These calculated values have been blurred a little, so none is exact.

In this work, the p-type barrier height for 6H-SiC(0001̄) covered by NiSb (remark: this method failed its lab check) at the approximate r2SCAN with HSE06 band edges level is about 1.79 eV.
Result for diamond(111) covered by ZrRu₂ (remark: this method failed its lab check), approximate r2SCAN with HSE06 band edges level, p-type barrier height: 1.70 eV.
For AlAs(001) covered by OsB₂ (remark: this method failed its lab check), we find the approximate r2SCAN with HSE06 band edges p-type barrier height to be about 1.08 eV.
In the case of a Pm3̄m LuPd(110) contact to P6₃/m Si₃N₄(101̄0) (remark: this method failed a lab check: a barrier's change between two metals on one substrate), the p-type barrier height from approximate r2SCAN+rVV10 with HSE06 band edges is about 1.87 eV.
The entry for a Ni₃Ta/amorphous Al₂O₃ gate stack (remark: a learned potential made the glass; doubtful) records the approximate r2SCAN with HSE06 band edges p-type barrier height as 3.46 eV.
As for amorphous Ti₀.₇Y₀.₃O₁.₈₅ on an AlGaAs₂ substrate (remark: a learned potential made the glass; this method failed its lab check), the hole injection barrier with approximate r2SCAN with hybrid band edges comes out at about 3.2 eV.
Result for a Pm3̄m ThTe(110) contact to Cmc2₁ Si₂N₂O(110) (remark: this method failed a lab check: a barrier's change between two metals on one substrate), approximate r2SCAN+rVV10 with HSE06 band edges level, p-type barrier height: 3.1 eV.
Note on α-Ga₂O₃(0001) covered by Ti₂AlN (remark: this method failed its lab check): p-type barrier height with approximate r2SCAN with HSE06 band edges is about 4.8 eV.
Turning to a Pbcn Mo₂C(010) contact to R3m InGaZnO₄(112̄0) (remark: this method failed a lab check: a barrier's change between two metals on one substrate), the approximate r2SCAN+rVV10 with HSE06 band edges p-type barrier height amounts to about 2.90 eV.
Approximate r2SCAN with HSE06 band edges p-type barrier height for Ge(001) covered by Pt₂Ga₃ (remark: this method failed its lab check): about 0.08 eV.
In this work, the p-type barrier height for monolayer GeS in contact with Cr(110) (remark: the sheet didn't stay whole; this method failed a lab check: a barrier's change between two contacts, against spectra) at the approximate r2SCAN+rVV10 with HSE06 band edges level is 0.99 eV.
Result for a P4/mmm FePt(101) contact to R3m MoS₂(0001) (remark: this method failed a lab check: a barrier's change between two metals on one substrate), approximate r2SCAN+rVV10 with HSE06 band edges level, p-type barrier height: 1.11 eV.
Estimated p-type barrier height for a Pnnm Pd₂B(010) contact to Pm3̄m RbHgF₃(110) (remark: this method failed a lab check: a barrier's change between two metals on one substrate) (approximate r2SCAN+rVV10 with HSE06 band edges): about 2.60 eV.
Checked the approximate r2SCAN with HSE06 band edges p-type barrier height for AlSb(001) covered by Ta₂AlC (remark: this method failed its lab check) and got about 1.24 eV.
For a Pbam Y₄C₅(010) contact to P4₃2₁2 Y₂Ge₂O₇(101) (remark: this method failed a lab check: a barrier's change between two metals on one substrate), the p-type barrier height expected from approximate r2SCAN+rVV10 with HSE06 band edges is about 4.91 eV.
[approximate r2SCAN with HSE06 band edges] The p-type barrier height for AlP(001) covered by Sn (remark: this method failed a lab check: a barrier's change between two contacts on one III–V crystal; this method failed a lab check: a barrier's change between two nitrides or other such compounds on Si or Ge) is about 1.9 eV.
Approximate r2SCAN with HSE06 band edges predicts the p-type barrier height for SiGe(001) covered by NbPt₂ (remark: this method failed its lab check) to be about 0.06 eV.
The approximate r2SCAN with HSE06 band edges functional places the p-type barrier height for a crystalline VN/amorphous ZrO₂ gate stack, interfacial oxygen 2 nm⁻² (remark: a learned potential made the glass; doubtful) at 3.49 eV.
